Estimates for ideal, clean interfaces

We ran ML-predicted r²SCAN+rVV10 on Cu(111) on a KNdTe2(0001) substrate (remark: this method failed a lab check: work of separation) and found that its work of separation is 0.4 J/m².

When ScPt3(111) on an YbPd(111) substrate is calculated with ML-predicted r²SCAN+rVV10, the work of separation is 3 J/m².

We ran ML-predicted r²SCAN+rVV10 on Y2C(0001) on an Er(0001) substrate and found that its work of separation is 2.2 J/m².

When VTc(110) on a hexagonal Co(10-11) substrate is calculated with ML-predicted r²SCAN+rVV10, the work of separation is 4.9 J/m².

We ran ML-predicted r²SCAN+rVV10 on Mo2B(001) on an InN(10-10) substrate (remark: this method failed a lab check: work of separation) and found that its work of separation is 3.2 J/m².

When TaB(001) on a TaAs2(10-1) substrate is calculated with ML-predicted r²SCAN+rVV10, the work of separation is 2.8 J/m².

When the interface between Cd(0001) and molybdenum disilicide-type WSi2(101) is calculated with ML-predicted r²SCAN+rVV10 (remark: this method has passed no lab check, and failed one on pairs that react), the work of separation is 1.5 J/m².

We ran ML-predicted r²SCAN+rVV10 on Hf5Te4(110) on a Ti5Si3(10-10) substrate and found that its work of separation is 2.4 J/m².

We ran ML-predicted r²SCAN+rVV10 on P-6m2 TaN(10-10) on P212121 BaGeO3(001) (remark: this method failed a lab check: work of separation) and found that its work of separation is 0.9 J/m².

When the interface between Ir(001) and SiO2(001) (α-cristobalite type) is calculated with ML-predicted r²SCAN+rVV10 (remark: this method failed a lab check: a work of adhesion's change between two substrates), the work of separation is 2.1 J/m².

We ran ML-predicted r²SCAN+rVV10 on Rh(100) on a VNi3(001) substrate and found that its work of separation is 5.7 J/m².

When Ni3N(0001) on a RhTe(10-10) substrate is calculated with ML-predicted r²SCAN+rVV10, the work of separation is 2.3 J/m².

When Pd(100) on an AgAlS2(103) substrate is calculated with ML-predicted r²SCAN+rVV10 (remark: this method failed a lab check: work of separation), the work of separation is 2.2 J/m².

When the interface between Pt(111) and rock salt-type NaF(110) is calculated with ML-predicted r²SCAN+rVV10 (remark: this method failed a lab check: a work of adhesion's change between two substrates), the work of separation is 0.6 J/m².

We ran ML-predicted r²SCAN+rVV10 on HfTe5(010) on a Ti2AlN(10-10) substrate and found that its work of separation is 0.8 J/m².

When the interface between Be(0001) and Li-terminated γ-LiAlO2-type LiAlO2(101) is calculated with ML-predicted r²SCAN+rVV10 (remark: this method failed a lab check: a work of adhesion's change between two substrates), the work of separation is 0.7 J/m².

We ran ML-predicted r²SCAN+rVV10 on TaP(001) on a Ni3P(110) substrate and found that its work of separation is 4.4 J/m².

When V8N(110) on a cubic GeTe(100) substrate is calculated with ML-predicted r²SCAN+rVV10 (remark: this method failed a lab check: work of separation), the work of separation is 3.5 J/m².

When Cmcm ScGe2(021) on Pm-3m TbMg(100) is calculated with ML-predicted r²SCAN+rVV10, the work of separation is 2.7 J/m².

We ran ML-predicted r²SCAN+rVV10 on ScPt(111) on a ZrW2(111) substrate and found that its work of separation is 4.1 J/m².

When Mo2GaC(10-12) on a HoHg(110) substrate is calculated with ML-predicted r²SCAN+rVV10, the work of separation is 2.8 J/m².

We ran ML-predicted r²SCAN+rVV10 on TmAu(111) on a tetragonal MoO2(101) substrate and found that its work of separation is 3.1 J/m².

When NbIr3(100) on a Zr5Si3(10-10) substrate is calculated with ML-predicted r²SCAN+rVV10, the work of separation is 5.9 J/m².

When PtTe2(0001) on a CuInSe2(110) substrate is calculated with ML-predicted r²SCAN+rVV10 (remark: this method failed a lab check: work of separation), the work of separation is 0.3 J/m².

When the interface between Cr(110) and V-terminated A15-type V3Si(001) is calculated with ML-predicted r²SCAN+rVV10 (remark: this method has passed no lab check, and failed one on pairs that react), the work of separation is 4.1 J/m².

We ran ML-predicted r²SCAN+rVV10 on Na(110) on SiO2(100) (rutile structure) (remark: this method failed a lab check: a work of adhesion's change between two substrates) and found that its work of separation is 0.7 J/m².

We ran ML-predicted r²SCAN+rVV10 on Rh(111) on a KBr(100) substrate (remark: this method failed a lab check: work of separation) and found that its work of separation is 0.5 J/m².

When Ni3S2(01-12) on a GdScO3(001) substrate is calculated with ML-predicted r²SCAN+rVV10 (remark: this method failed a lab check: work of separation), the work of separation is 1.6 J/m².

We ran ML-predicted r²SCAN+rVV10 on NbB2(10-11) on a CaCl2(010) substrate (remark: this method failed a lab check: work of separation) and found that its work of separation is 0.6 J/m².

We ran ML-predicted r²SCAN+rVV10 on Pt2Si(101) on a Tb(10-10) substrate and found that its work of separation is 3.8 J/m².

We ran ML-predicted r²SCAN+rVV10 on Rh(100) on a GeSe(100) substrate (remark: this method failed a lab check: work of separation) and found that its work of separation is 2.8 J/m².

We ran ML-predicted r²SCAN+rVV10 on SrTl(110) on an AlB2(10-12) substrate and found that its work of separation is 1.7 J/m².